# Estimates from a network trained on simulations for real and hypothetical materials

* Hf<sub>6</sub>Mn<sub>2</sub>Al<sub>2</sub>Ga<sub>2</sub>Sn in P-62m, no. 189: ML-r2SCAN bulk modulus 114 GPa
* Ba5Ge3F in I4/mcm: ML-r2SCAN bulk modulus 29.6 GPa
* LaMg<sub>9</sub>Ag<sub>6</sub>Pd in Cmcm, no. 63: ML-r2SCAN bulk modulus 63 GPa
* CaZnPt<sub>2</sub>O<sub>8</sub> in F222, no. 22: ML-r2SCAN+U bulk modulus 113 GPa
* Nd7B8C8Te2SeS2 in P1: ML-r2SCAN+rVV10 bulk modulus 114 GPa
* Ho<sub>2</sub>MgTiO<sub>6</sub> in P2<sub>1</sub>/c, no. 14: ML-r2SCAN bulk modulus 183 GPa
* ScThCo2Ag4 in Amm2: ML-r2SCAN bulk modulus 99 GPa
* Co<sub>9</sub>Si<sub>4</sub>Mo<sub>3</sub>As<sub>2</sub> in P4mm, no. 99: ML-r2SCAN bulk modulus 205 GPa
* Al<sub>15</sub>Sb<sub>9</sub>Pb<sub>50</sub>F<sub>6</sub> in I4/mmm, no. 139: ML-r2SCAN bulk modulus 40.3 GPa
* HfWN<sub>2</sub> in P6<sub>3</sub>/mmc, no. 194: ML-r2SCAN bulk modulus 313 GPa
* Ba<sub>2</sub>Pd<sub>4</sub>ZnAs<sub>3</sub> in P-4m2, no. 115: ML-r2SCAN bulk modulus 86 GPa
* Rb<sub>4</sub>Ga<sub>14</sub>Se<sub>14</sub>S<sub>7</sub> in P3m1, no. 156: ML-r2SCAN bulk modulus 27.2 GPa
* ZnCrO<sub>2</sub> in R-3m, no. 166: ML-r2SCAN+rVV10 bulk modulus 176 GPa
* NaBaPO4 in Pc: ML-r2SCAN bulk modulus 60 GPa
* Sr<sub>2</sub>MoWO<sub>8</sub> in P2<sub>1</sub>/c, no. 14: ML-r2SCAN+U bulk modulus 58 GPa
* La<sub>3</sub>Zr<sub>6</sub>Si<sub>2</sub>Rh<sub>7</sub> in P2<sub>1</sub>, no. 4: ML-r2SCAN bulk modulus 122 GPa